Crystal  Symmetry  Case  Theory  Remark  (0/1-) defect level above the top of the valence band [eV]
IrTe6Br3  R-3c, No. 167  S(Br) defect  ML-r²SCAN+rVV10 with HSE06 band edges  further charges may be stable  0.47
ScAlO3  Pnma, No. 62  C(O) defect  ML-r²SCAN with HSE06 band edges  further charges may be stable  3.10
Ge2TeSe  R3m  interstitial H  ML-HSE06  further charges may be stable  0.00
Ag3NbSe2S2  Cmm2, No. 35  F(S) defect  ML-r²SCAN+rVV10 with HSE06 band edges  further charges may be stable  1.76
PbSeO3  P41  Se on O's site  ML-r²SCAN with HSE06 band edges  further charges may be stable  2.81
SnGeF6  C2/c, No. 15  V(F) defect  ML-HSE06  further charges may be stable  3.06
SrTaF7  Pa-3, No. 205  Pd(Ta) defect  ML-r²SCAN with HSE06 band edges  further charges may be stable  3.09
Na4SrP2  R-3m, No. 166  Li(Sr) defect  ML-HSE06  further charges may be stable  0.26
YCuMgSe3  P21/m  Y on Mg's site  ML-HSE06  further charges may be stable  1.68
PbO  P4/nmm, No. 129  Tl(Pb) defect  ML-r²SCAN+rVV10 with HSE06 band edges  further charges may be stable  0.41
CsHoCdTe3  Cmcm, No. 63  Pr(Cd) defect  ML-HSE06  further charges may be stable; 4f levels left out  2.04
LaAlSb2  P-4m2, No. 115  V(Sb) defect  ML-DD-RSH-CAM  further charges may be stable  0.49
MoSe2  R3m, No. 160  vanadium dopant on a molybdenum site  ML-HSE06  further charges may be stable  0.11
NbBiO4  Pna21  interstitial Nb  ML-DD-RSH-CAM  further charges may be stable  3.98
CsAsO2(SeO3)2  P21/c, No. 14  As(i) defect  ML-r²SCAN with HSE06 band edges  further charges may be stable  3.11
InAl2P3  Cc, No. 9  Sn(In) defect  ML-r²SCAN with HSE06 band edges  further charges may be stable  2.27
Cd4SeS5  R3m  S on Cd's site  ML-r²SCAN with HSE06 band edges  further charges may be stable  1.16
Ac2SeS2  P-3m1, No. 164  S(Ac) defect  ML-DD-RSH-CAM  further charges may be stable  1.37
SrHf(AsO4)2  C2/m, No. 12  Nb(Hf) defect  ML-r²SCAN with HSE06 band edges  further charges may be stable  4.58
LaZnAsO  P4/nmm, No. 129  C(As) defect  ML-r²SCAN with HSE06 band edges  further charges may be stable  0.26
hexagonal Mg3BN3  -  Be(B) defect  ML-r²SCAN with HSE06 band edges  further charges may be stable  0.75
GaIn2As3  Cc, No. 9  Ru(Ga) defect  ML-DD-RSH-CAM  further charges may be stable  0.81
Na5AgP2  P63/mmc  S on P's site  ML-DD-RSH-CAM  further charges may be stable  1.82
Al2TeSe2  I41md, No. 109  Se(Al) defect  ML-HSE06  further charges may be stable  1.11